calcium magnesium oxide Ca2MgO3 [I4/mmm] by ML-GW (G0W0@HSE06) => estimated band gap Eg 7.0 eV
Al2As2BeTe2Zn [I4mm] by ML-r2SCAN+rVV10 => estimated band gap Eg 1.7 eV
CsRb2H3 [P-3m1] by ML-DFT-HSE06 => electronic part of the relative permittivity (εel) 2.7
gallium tin selenide Ga4SnSe7 [Pc], V_{Ga} center, at the chemical potential limit most favorable to the defect by ML-r2SCAN with HSE06 band edges (remark: further charges may be stable) => defect formation energy E^f for a mid-gap Fermi level 1.2 eV
potassium lithium magnesium sulfide K2Li2Mg3S5 [I-4], (213) slab by ML-DFT-r2SCAN => surface formation energy 0.5 J/m2
Ba8Hf3Ta4O24 [I4/mmm] by ML-DFT-r2SCAN => electron band mass 0.7 mₑ
Ce4Fe2HfPt2Ru [Amm2] by ML-DFT-r2SCAN => bulk modulus B 86 GPa
Bi2IrMoO17Ra7 [P1] by ML-DFT-HSE06 => electronic part of the relative permittivity (εel) 4.7
copper cobalt vanadium oxide CuCoVO4 [Cmcm] by ML-r2SCAN+U and HSE06 => electronic part of the relative permittivity (εel) 5.4
intermetallic Ca2AuGa4Al3 [P-4m2] by ML-DFT-r2SCAN => unscreened plasma frequency 4.7 eV
Hf [P6/mmm], dilute P dopant by ML-DFT-r2SCAN => dissolution energy from the elemental solute -0.9 eV
Cr(110) on scheelite-structured HfGeO4(112) by ML-r2SCAN+rVV10 with HSE06 band edges => Schottky barrier to the conduction band 2.2 eV
Al3Sc(111) on HfO2(001) (tetragonal zirconia structure) by ML-r2SCAN+rVV10 with HSE06 band edges => Schottky barrier to the conduction band 1.5 eV
RhAl6Ge2 [P-62m] by ML-DFT-r2SCAN => modulus of elasticity in shear 47 GPa
Im-3m Cr(100) on C2/m Ga2O3(100) by ML-r2SCAN+rVV10 with HSE06 band edges (remark: this method failed a lab check) => Schottky barrier to the conduction band 0.0 eV
cubic Si(110)/trigonal SnS2(0001) heterostructure by ML-r2SCAN+rVV10 with HSE06 band edges => hole barrier from Si into SnS2 1.0 eV
intermetallic V2TcAl [Fm-3m], (110) slab by ML-RPBE => RPBE adsorption energy of H -0.8 eV
Ni3Sn4 contact to BP(110) by ML-r2SCAN with HSE06 band edges (remark: this method failed a lab check) => Schottky barrier to the conduction band 1.4 eV
fcc Ag(100)/cubic RuSi(110) interface by ML-r2SCAN+rVV10 with HSE06 band edges (remark: this method failed a lab check) => Schottky barrier to the conduction band 0.5 eV
melt-quenched amorphous Ta0.66B0.34Ox by ML-r2SCAN+rVV10 (remark: a learned potential made the glass) => ρ 6.1 g cm⁻³
lanthanum zirconium oxide La4Zr3O12 [P1], Hf_{Zr} center by ML-DFT-HSE06 (remark: further charges may be stable) => acceptor ionization energy (-/0) 5.0 eV
Cd2H30C26IN10O3 [Cmc21], V_{N} center, at the chemical potential limit most favorable to the defect by ML-r2SCAN with HSE06 band edges (remark: further charges may be stable) => defect formation energy E^f for a mid-gap Fermi level 1.6 eV
BiMg2N2O12ScSr [I-42m] by ML-DFT-r2SCAN => electronic part of the relative permittivity (εel) 3.6
TiGeSe6 [C2/m] by ML-DFT-HSE06 => estimated band gap Eg 0.7 eV
melt-quenched amorphous Ti0.8Ge0.14Bi0.06Ox by ML-DFT-r2SCAN (remark: a learned potential made the glass) => static relative permittivity 26
Ti3In in contact with ZrO2 by ML-DFT-r2SCAN (remark: a learned potential made the glass; this method failed a lab check) => effective work function 3.8 eV
β-(AlxIn1−x)2O3 (x = 0.75)–β-(AlxGa1−x)2O3 (x = 0.75) heterointerface, coherently strained to (001)-oriented β-Ga2O3 by an ML model of a dielectric-dependent hybrid+SOC (remark: this method failed a lab check) => electron barrier from β-Al1.5In0.5O3 into β-Al1.5Ga0.5O3 0.4 eV
B2Cd4S3Te5Zn [Pmc21] by ML-DFT-HSE06 => electronic part of the relative permittivity (εel) 6.7
intermetallic Mn2CoNi [I4/mmm], (213) slab by ML-DFT-r2SCAN => vacuum work function 4.1 eV
Y5Co2Pt [I4/mcm] by ML-DFT-r2SCAN => ΔHf -0.4 eV/atom
C12H12Cl2N2O3 [P-1] by ML-r2SCAN+rVV10 => estimated band gap Eg 2.8 eV
vanadium iridium platinum selenide V9Ir4Pt7Se2 [Cmmm] by ML-DFT-r2SCAN => bulk modulus B 155 GPa